Approximate values from a learned model for possibly hypothetical materials (not first-principles results):

When CaSc4Zn5 (space group P4/mmm) is calculated with ML-r2SCAN, the Debye temperature is 376 K.

We ran ML-r2SCAN+rVV10 on Cs4K6RbNaH12 (space group P-1) and found that its Debye temperature is 206 K.

We ran ML-r2SCAN on Hf2RuZn (space group Fm-3m) and found that its Debye temperature is 290 K.

When Ba6Ca2PtN4 (space group I23) is calculated with ML-r2SCAN+rVV10, the Debye temperature is 167 K.

When BaPtSn2Ge (space group I4mm) is calculated with ML-r2SCAN, the Debye temperature is 237 K.

We ran ML-r2SCAN on Sc2Zn3Ge (space group Pmc21) and found that its Debye temperature is 418 K.

We ran ML-r2SCAN+rVV10 on Cs2AgP (space group Cmcm) and found that its Debye temperature is 140 K.

When Ba2CuMoO6 (space group P-1) is calculated with ML-r2SCAN, the Debye temperature is 382 K.